compound  symmetry  method  result
B2C3S3Y4  C2/c, #15  ML-DFT-r2SCAN  incompressibility 109 GPa
AlIn4CuSn4Pt2  R-3m  ML-r2SCAN+rVV10  Drude plasma energy ħΩ_p 5.75 eV